A fitted model's guesses for real and hypothetical materials (not simulated directly).

[ML-r2SCAN meta-GGA] Zr2GaSn [P21/m], (001) surface: adsorption energy of NH3 by r2SCAN = -0.99 eV
[ML-r2SCAN meta-GGA] Mg2Ni [P63/mmc, #194], (0001)-oriented surface: adsorption energy of H2O by r2SCAN = -0.69 eV
[ML-r2SCAN meta-GGA] Co6Cu3Bi4PdPt12 [I-43m, #217], (110)-oriented surface: adsorption energy of O by r2SCAN = 0.73 eV
[an ML model of the study of adsorption in HSE06 (starting from r2SCAN's structures)] Mg3WP4 [P-1, #2], (001)-oriented surface: adsorption energy of OH by HSE06 = -0.56 eV